Calculated results with some random noise added

formula, symmetry, case, functional, ΔE_m for migration in the (1 0 0) plane [eV]
monoclinic HfO₂, #14, "interstitial Pd (Pdᵢ) diffusion, net charge 0", approximate HSE06, 2.81